{"compound": "melt-quenched amorphous Ba43Sb27Te30 (at.%)", "method": "ML-r²SCAN with HSE06's shift", "remark": "a learned potential made the glass; this method failed a lab check", "predicted Tauc bandgap Eg [eV]": 1.6}
{"compound": "amorphous Al0.59Y0.21Zr0.2O1.6", "method": "ML-r²SCAN with HSE06's shift", "remark": "a learned potential made the glass; this method failed a lab check", "predicted Tauc bandgap Eg [eV]": 5.6}
{"compound": "amorphous P0.89Nb0.11Ox", "method": "ML-r²SCAN with HSE06's shift", "remark": "a learned potential made the glass; this method failed a lab check", "predicted Tauc bandgap Eg [eV]": 4.6}
{"compound": "amorphous Al0.87Ga0.13Ox", "method": "ML-r²SCAN with HSE06's shift", "remark": "a learned potential made the glass; this method failed a lab check", "predicted Tauc bandgap Eg [eV]": 4.9}
{"compound": "amorphous Hf0.42La0.24Si0.17Nb0.17O1.96", "method": "ML-r²SCAN with HSE06's shift", "remark": "a learned potential made the glass; this method failed a lab check", "predicted Tauc bandgap Eg [eV]": 4.7}
{"compound": "amorphous zirconium barium oxynitride (Ba/(Zr+Ba) = 0.48, N/(N+O) = 0.33)", "method": "ML-r²SCAN with HSE06's shift", "remark": "a learned potential made the glass; this method failed a lab check", "predicted Tauc bandgap Eg [eV]": 3.2}
{"compound": "amorphous Ba0.44Y0.35Al0.21O1.28", "method": "ML-r²SCAN with HSE06's shift", "remark": "a learned potential made the glass; this method failed a lab check", "predicted Tauc bandgap Eg [eV]": 4.7}
{"compound": "amorphous Al0.75Li0.25O1.25", "method": "ML-r²SCAN with HSE06's shift", "remark": "a learned potential made the glass; this method failed a lab check", "predicted Tauc bandgap Eg [eV]": 5.6}